YMgInS4 [P4122] / ML-r2SCAN+rVV10 shifted to the HSE06 gap / efficiency of an ideal solar cell 0.5 μm thick by direct absorption 14.5 %
ordered Bi2Se0.5S2.5 [C2/m, #12] / ML-r2SCAN+rVV10 shifted to the HSE06 gap / efficiency of an ideal solar cell 0.5 μm thick by direct absorption 23.4 %
BaCd3O4 [Cmmm] / ML-r2SCAN shifted to the HSE06 gap / efficiency of an ideal solar cell 0.5 μm thick by direct absorption 10.0 %
NiPd3O6 (nickel palladium oxide) [Cmmm, #65] / ML-r2SCAN shifted to the HSE06 gap / efficiency of an ideal solar cell 0.5 μm thick by direct absorption 26.4 %
Al7In5AuS18 (aluminum indium gold sulfide) [R-3, #148] / ML-r2SCAN+rVV10 shifted to the HSE06 gap / efficiency of an ideal solar cell 0.5 μm thick by direct absorption 17.1 %
CaSn2O2(PO4)2 [Fdd2, #43] / ML-r2SCAN shifted to the HSE06 gap / efficiency of an ideal solar cell 0.5 μm thick by direct absorption 0.1 %
Pb6(Se2O6)(SeO3)2Cl4 [C2/m, #12] / ML-r2SCAN shifted to the HSE06 gap / efficiency of an ideal solar cell 0.5 μm thick by direct absorption 0.0 %
KPdAsBr6 [I4/m, #87] / ML-r2SCAN+rVV10 shifted to the HSE06 gap / efficiency of an ideal solar cell 0.5 μm thick by direct absorption 15.2 %
C7H8BBrO3 [P-1, #2] / ML-r2SCAN+rVV10 shifted to the HSE06 gap / efficiency of an ideal solar cell 0.5 μm thick by direct absorption 0.0 %
Cs2Bi2RhF14 (cesium bismuth rhodium fluoride) [I-43d, #220] / ML-r2SCAN shifted to the HSE06 gap / efficiency of an ideal solar cell 0.5 μm thick by direct absorption 9.2 %
Cd2Bi7O14 (cadmium bismuth oxide) [P1, #1] / ML-r2SCAN+rVV10 shifted to the HSE06 gap / efficiency of an ideal solar cell 0.5 μm thick by direct absorption 24.0 %
silver hexafluorotantalate (AgTaF6) [Ia-3, #206] / ML-r2SCAN shifted to the HSE06 gap / efficiency of an ideal solar cell 0.5 μm thick by direct absorption 0.0 %
Na2TaO3F [I4mm] / ML-r2SCAN shifted to the HSE06 gap / efficiency of an ideal solar cell 0.5 μm thick by direct absorption 0.0 %
C5H4MgN3O [Pnma] / ML-r2SCAN+rVV10 shifted to the HSE06 gap / efficiency of an ideal solar cell 0.5 μm thick by direct absorption 0.4 %
Sr3MgBr8 (strontium magnesium bromide) [R-3m, #166] / ML-r2SCAN+rVV10 shifted to the HSE06 gap / efficiency of an ideal solar cell 0.5 μm thick by direct absorption 0.1 %
orthorhombic Ca3AsN / ML-r2SCAN+rVV10 shifted to the HSE06 gap / efficiency of an ideal solar cell 0.5 μm thick by direct absorption 21.7 %
SrAl6(SO4)4(OH)12 [R-3m, #166] / ML-r2SCAN+rVV10 shifted to the HSE06 gap / efficiency of an ideal solar cell 0.5 μm thick by direct absorption 0.0 %
Sr2V2O7 [Pnma] / ML-r2SCAN shifted to the HSE06 gap / efficiency of an ideal solar cell 0.5 μm thick by direct absorption 0.0 %
GaSeBr [C2/m] / ML-r2SCAN+rVV10 shifted to the HSE06 gap / efficiency of an ideal solar cell 0.5 μm thick by direct absorption 2.9 %
K2Mo2S5(SeS3)2 [Pnma, #62] / ML-r2SCAN shifted to the HSE06 gap / efficiency of an ideal solar cell 0.5 μm thick by direct absorption 12.7 %
Li2Ni3PuO6 (lithium nickel plutonium oxide) [C2/m, #12] / ML-r2SCAN shifted to the HSE06 gap / efficiency of an ideal solar cell 0.5 μm thick by direct absorption 3.9 %
neodymium(III) sulfide (Nd2S3) [R-3, #148] / ML-r2SCAN shifted to the HSE06 gap + spin-orbit coupling / efficiency of an ideal solar cell 0.5 μm thick by direct absorption 4.9 %
La2ONCl [C2/m] / ML-r2SCAN shifted to the HSE06 gap / efficiency of an ideal solar cell 0.5 μm thick by direct absorption 1.3 %
Al3RhSe5S7 [C2, #5] / ML-r2SCAN+rVV10 shifted to the HSE06 gap / efficiency of an ideal solar cell 0.5 μm thick by direct absorption 19.4 %